Output of a DFT surrogate for known or invented materials (not calculations)

In₀.₁₈₇₅Ga₀.₈₁₂₅As₀.₅₆₂₅P₀.₄₃₇₅/GaAs interface, pseudomorphic on MgS(110) / ML-HSE06+SOC (remark: this method failed a lab check) / hole barrier from the first layer into the second: -0.17 eV
Al₀.₈₁₂₅Ga₀.₁₈₇₅As₀.₇₅Sb₀.₂₅/AlₓGa₁₋ₓAs (x = 0.1875) interface, pseudomorphic on InP(001) / ML-HSE06+SOC (remark: this method failed a lab check) / hole barrier from the first layer into the second: -0.16 eV
Al₀.₃₁₂₅Ga₀.₆₈₇₅As₀.₀₆₂₅Sb₀.₉₃₇₅/AlAs₁₋ₓSbₓ (x = 0.3125) interface, pseudomorphic on InAs₀.₃₁₂₅P₀.₆₈₇₅(001) / ML-HSE06+SOC (remark: this method failed a lab check) / hole barrier from the first layer into the second: 0.73 eV
InₓGa₁₋ₓAs (x = 0.125)/AlAs interface, pseudomorphic on GaP(001) / ML-HSE06+SOC (remark: this method failed a lab check) / hole barrier from the first layer into the second: 0.68 eV